These calculated values have been blurred a little, so none is exact

crystal; symmetry; system; method; remark; result
GaN; P63mc; substitutional Al on the Ga sublattice diffusing with a Ga vacancy in the -3 charge state, wurtzite; approximate r2SCAN; -; diffusion barrier (within the (0 0 1) plane) 2.07 eV
4H-SiC; -; F on the C sublattice in the first coordination shell of the C_Si substitutional defect; approximate HSE06; -; binding energy of the +1 complex 1.26 eV
monoclinic ZrO2; -; C on the O sublattice next to La at a site normally held by Zr; approximate HSE06; -; binding energy (positive if they attract) (between neutral defects) 3.35 eV
wurtzite AlN; P63mc; Y at a site normally held by Al next to interstitial N; approximate HSE06; -; binding energy (attraction positive) for Y_Al(0) + N_i(-3) → Y_Al–N_i(-3) 0.73 eV
polar orthorhombic HfO2; -; Sr at a Hf site; approximate HSE06; the host may rearrange around Sr_Hf(+1); E(+1/0) − E_VBM 0.72 eV
HfZrO4; Pc; interstitial H next to interstitial O, an ordered alloy; approximate HSE06; -; binding energy (positive if they attract) (between neutral defects) 3.21 eV
zinc-blende GaAs; -; 1NN complex of Ga substituting for As with one C atom in place of a host As atom; approximate HSE06; -; defect-pair binding energy for C_As(-1) + Ga_As(0) → C_As–Ga_As(-1) -0.35 eV